# Properties predicted by machine learning for materials that may not exist

With ML-r2SCAN+rVV10, we obtain for monoclinic InGa<sub>3</sub>N<sub>4</sub>(010) [wurtzite (11-20)] deposited on tetragonal SnO<sub>2</sub>(100) an interface dipole of -1.28 eV.

With ML-r2SCAN+rVV10, we obtain for trigonal Rb<sub>2</sub>PtC<sub>2</sub>(10-10) deposited on hexagonal CaAgP(10-10) an interface dipole of -2.28 eV.

Calculations on D019 Ti<sub>3</sub>Al(0001) deposited on cubic AlP(110) with ML-r2SCAN+rVV10 yield an interface dipole of -0.08 eV.

With ML-r2SCAN+rVV10, we obtain for tetragonal ThOSe(001) deposited on TiO<sub>2</sub>(100) [P4<sub>2</sub>/mnm] an interface dipole of -0.06 eV.

With ML-r2SCAN+rVV10, we obtain for Fm-3m LaSe(100) on R-3m Ba3P2O8(0001) an interface dipole of 2.18 eV.

With ML-r2SCAN+rVV10, we obtain for tetragonal CrO<sub>2</sub>(101) deposited on orthorhombic Sr<sub>2</sub>Si(100) an interface dipole of 3.54 eV.

Calculations on antifluorite K<sub>2</sub>Te(111) deposited on monoclinic YTaO<sub>4</sub>(001), fit 2 with ML-r2SCAN+rVV10 yield an interface dipole of -1.35 eV.

Calculations on cubic LiCl(100) deposited on zinc-blende AgI(110) with ML-r2SCAN+rVV10 yield an interface dipole of -0.32 eV.

Calculations on rhombohedral Bi(01-12) deposited on B1 MgO(100) with ML-r2SCAN+rVV10 yield an interface dipole of 0.36 eV.

Calculations on R-3m TlBiTe2(01-12) on Fd-3m C(111) with ML-r2SCAN+rVV10 yield an interface dipole of -1.58 eV.

Calculations on tetragonal Mo<sub>2</sub>N(001) deposited on olivine-type BeAl<sub>2</sub>O<sub>4</sub>(101) with ML-r2SCAN+rVV10 yield an interface dipole of 0.16 eV.

Calculations on Pm-3m MgAg(100) on Pnma SrSnO3(010) with ML-r2SCAN+rVV10 yield an interface dipole of 0.02 eV.